A machine-learned model estimated all of the following values to approximate the stated functional; they are not calculations or measurements. Some random noise has been added.

Using ML-HSE06, we find that the pair binding energy (energy of the isolated neutral defects minus that of the neutral pair) for the 1NN complex of Br at a site normally held by O with the La_Zn substitutional defect in ZnO is 0.1 eV.
Note that the ML-HSE06 complex binding energy (sum of the two neutral formation energies minus that of the neutral pair) for the nearest-neighbour configuration of a single vanadium interstitial and the Ni interstitial in quartz-type GeO2 is 1.2 eV.
In the case of the 1NN complex of one Ta atom in an interstitial position with an interstitial N atom in zinc-blende AlAs, the binding energy (neutral pair relative to its separate neutral parts, positive if bound) from ML-HSE06 is 2.77 eV.
We report the ML-HSE06 complex binding energy (sum of the two neutral formation energies minus that of the neutral pair) for the 1NN complex of an extra Hf atom on the monolayer with Co substituting for W in monolayer WSe2 as 3.9 eV.
The short answer is that the ML-HSE06 neutral binding energy (referenced to the two isolated neutral defects, positive if pairing is favoured) for one F atom in an interstitial position directly beside the Nb interstitial in SrTiO3 (I4/mcm) is about 3.7 eV.
For a system consisting of C containing an extra Mo atom between lattice sites and an interstitial Ni atom as nearest neighbours (remark: all defects neutral), the ML-HSE06 binding energy is 3.7 eV.
What does ML-HSE06 give for the pairing energy (isolated neutral defects minus neutral pair, positive if bound) of GaP containing a single C atom replacing Ga and one Pd atom in an interstitial position as nearest neighbours? about 0.8 eV.
Evaluating the neutral-pair binding energy for one Re atom in place of a host Ga atom with an interstitial Ta atom as its nearest neighbour in zinc-blende GaAs with ML-HSE06 gives 2.0 eV.
If you need the binding energy (cost of moving the two defects far apart, all species neutral) for a vacancy on the Se sublattice adjacent to the Ge_W substitutional defect in monolayer WSe2, ML-HSE06 gives 1.3 eV.
At the ML-HSE06 level, the binding energy (neutral pair relative to its separate neutral parts, positive if bound) for the nearest-neighbour pair of Br occupying one S site and an extra vanadium atom on the monolayer in monolayer WS2 is about 2.8 eV.
The ML-HSE06 number for the pair binding energy (neutral charge states, negative if unbound) of the nearest-neighbour pair of a single Zr adatom and an extra Ti atom on the monolayer in monolayer WSe2 is 2.32 eV.
In the case of GaAs with one Pd atom in place of a host Ga atom sitting right next to an extra Co atom between lattice sites, the binding energy (neutral pair relative to its separate neutral parts, positive if bound) from ML-HSE06 is 0.9 eV.
Q: What is the ML-HSE06 binding energy (drop in energy from two distant neutral defects to one neutral pair) for the 1NN complex of the V_Al defect with an extra Pd atom between lattice sites in AlAs? A: 3.5 eV.
In the case of one Hf atom in an interstitial position adjacent to the S_As substitutional defect in AlAs (F-43m) (remark: all defects neutral), the pair binding energy from ML-HSE06 is -0.1 eV.
For H occupying one Sb site and the N interstitial in adjacent positions in the GaSb lattice, the ML-HSE06 defect binding energy (pair and separate parts all uncharged, positive means bound) is 3.1 eV.
Within the ML-HSE06 approximation, the binding energy (separated minus paired, all defects neutral) for monolayer MoS2 with W at a site normally held by Mo sitting right next to a single Fe adatom takes the value 1.4 eV.
